# Estimates from a network trained on simulations for real and hypothetical materials (not calculations)

At the ML-r2SCAN+rVV10 level, La(111)/MoSi₂(101) (remark: this method failed a lab check) shows a work of separation of 3.22 J/m².

At the ML-HSE06+SOC level, the In₀.₀₆₂₅Al₀.₁₂₅Ga₀.₈₁₂₅As₀.₇₅P₀.₂₅–ZnMgS (Zn content 50%) heterointerface, pseudomorphic on GaAs(001) (remark: this method failed a lab check) shows a hole barrier from the first layer into the second of 1.86 eV.

According to ML-r2SCAN, KAu2As (I-42d) (at 300 K) has an isotopically pure lattice thermal conductivity of 0.49 W/(m K).

According to ML-r2SCAN, a CoNi electrode on a-HfSiO₄, interfacial oxygen 7 nm⁻² (remark: a learned potential made the glass; this method failed a lab check) has an effective work function of 5.80 eV.

According to ML-r2SCAN+rVV10, Fd3̄m Ge(100) deposited on I4/mmm Ba₂SnO₄(001), coincidence cell 2 (remark: this method failed a lab check) has a work of separation of 0.94 J/m².

According to ML-r2SCAN+rVV10 with HSE06 band edges, a Na vacancy defect (Vac_Na) in sodium protactinium phosphide (NaPaP₂) (R3̄m) (remark: further charges may be stable) has a transition level above valence band (0/-1) of 0.11 eV.

According to ML-r2SCAN with HSE06 band edges, N at the Te position (N_Te) in β-tellurium(VI) oxide (remark: further charges may be stable) has a transition level above valence band (0/-1) of 2.01 eV.

According to ML-r2SCAN, nickel subsulphide (P4̄2₁m) has an estimated band gap of 0.00 eV.

According to ML-GW (G₀W₀@HSE06), ZnTa2N3 (P63/mcm) has an estimated band gap of 0.24 eV.

At the ML-HSE06 level, potassium sodium silver chloride (KNaAgCl₃) (C2/c) shows an estimated band gap of 4.15 eV.

At the ML-r2SCAN+rVV10 with HSE06 band edges level, monolayer ZrS₃ in contact with Co(0001) (remark: this method failed a lab check) shows an electron barrier of 0.16 eV.

At the ML-r2SCAN+rVV10 level, the (111) facet of yttrium scandium selenide (YScSe₃) (Pnma) shows a surface energy of 0.81 J/m2.

At the ML-r2SCAN+rVV10 level, amorphous 92MgO-8SrO (mol%) (remark: a learned potential made the glass) shows a formation energy of -2.82 eV/atom.

At the ML-r2SCAN+rVV10 level, a neutral S vacancy defect (Vac_S) in cesium titanium tantalum sulfide (CsTi₂TaS₆) (P6̄2m) (S-rich) shows a defect formation energy of 3.36 eV.

At the ML-r2SCAN level, hafnium titanium lead boride (Hf₃Ti₂PbB₈) (P6̄m2) shows a shear modulus of 163 GPa.

At the ML-r2SCAN level, a CaZr electrode on a-HfO₂ (remark: a learned potential made the glass) shows a unrelaxed work of separation of 3.03 J/m².

At the ML-r2SCAN+rVV10 level, Cc Cu₂GeS₃(010) deposited on I4mm Pb₂ZrTiO₆(110) [perovskite (100)] (remark: this method failed a lab check) shows a work of separation of 0.92 J/m².

At the ML-r2SCAN with HSE06's shift level, a-Si₀.₅₁B₀.₄₉O₀.₆₃₆N₀.₇₄₆ (remark: a learned potential made the glass; this method failed a lab check) shows an estimated Tauc gap of 4.86 eV.

At the ML-r2SCAN level, a dilute Ru solute in Fe (Fd-3m) shows a heat of solution from its element of 0.39 eV.

At the ML-HSE06 level, CsRbF6 (R-3) shows an estimated band gap of 4.01 eV.

At the ML-r2SCAN+rVV10 level, C2H4ONF (P-1) shows a shear modulus of 6.9 GPa.

According to ML-r2SCAN, the ordered KMg₀.₅Zn₀.₅F₃(201) surface (P4/mmm) has a surface energy of 0.65 J/m2.

According to ML-r2SCAN+D4, Bi₂PoSeTe (P2/m) has a bulk modulus of 28.7 GPa.

At the ML-r2SCAN+rVV10 level, HgCd4Se4S (Imm2) shows a mean electron mass of 0.084 m_e.

At the ML-r2SCAN+rVV10 level, AlGeP (P3m1) shows a mean lattice thermal conductivity with one isotope of each element at 300 K by the Boltzmann equation in r2SCAN of 55 W/(m K).

According to ML-HSE06, Ge at the Al position (Ge_Al) in aluminium niobate (C2/m) (remark: further charges may be stable) has a transition level above valence band (+1/0) of 4.41 eV.

According to ML-r2SCAN+rVV10 with HSE06 band edges, monolayer Bi2Te3 on VS2 (remark: this method failed a lab check) has an electron barrier of 0.26 eV.

At the ML-r2SCAN level, the (114) facet of scandium arsenide (Sc₁₁As₁₀) (I4/mmm) shows a work function of 3.87 eV.

According to ML-r2SCAN, a HfSn electrode on a-HfSiO₄ (remark: a learned potential made the glass) has a unrelaxed work of separation of 0.91 J/m².

At the ML-r2SCAN+rVV10 level, Cs6Br2Cl2O (P21) shows a shear modulus of 5.5 GPa.

At the ML-r2SCAN level, the intermetallic Sc₁₅Mn₈FeRh₉(112) surface (C2/m) shows a surface energy of 1.66 J/m2.

At the ML-r2SCAN level, the Ir–Ru antisite pair in intermetallic Co₂RuIrMg₄ (R3̄m) (charge: 0) shows an energy to exchange two nearby atoms of -0.29 eV.